Machine-learning estimates, not calculations

When a film of gallium(010) on yttrium orthoaluminate (001) (orthorhombic perovskite type) is calculated with ML-predicted r2SCAN+rVV10 (remark: this method failed a lab check: a work of adhesion's change between two substrates), the W_sep is 1 J/m2.
We ran ML-predicted r2SCAN+rVV10 on Pm-3m SrMg(100) on C2/m CoGe(110) and found that its W_sep is 2.5 J/m2.
When C2/c Ta6S(001) on Cmcm CaPtO3(110) is calculated with ML-predicted r2SCAN+rVV10 (remark: this method failed a lab check: work of separation), the W_sep is 5.8 J/m2.
We ran ML-predicted r2SCAN+rVV10 on the cubic cobalt aluminide (110)/orthorhombic LaAsTe(101) interface (remark: this method failed a lab check: work of separation) and found that its W_sep is 1.3 J/m2.
We ran ML-predicted r2SCAN+rVV10 on the cubic LuPd(110)/orthorhombic calcium orthostannate (101) interface (remark: this method failed a lab check: work of separation) and found that its W_sep is 2.1 J/m2.
When a film of cerium(001) on lithium tantalate (11−20) (lithium niobate type) is calculated with ML-predicted r2SCAN+rVV10 (remark: this method failed a lab check: a work of adhesion's change between two substrates), the W_sep is 2 J/m2.
When the monoclinic Ni3Sn4(001)/rhombohedral Ba3Nb2O8(01-12) interface is calculated with ML-predicted r2SCAN+rVV10 (remark: this method failed a lab check: work of separation), the W_sep is 0.6 J/m2.
When the L12 NbRh3(100)/hexagonal thulium(10-10) interface is calculated with ML-predicted r2SCAN+rVV10, the W_sep is 4.5 J/m2.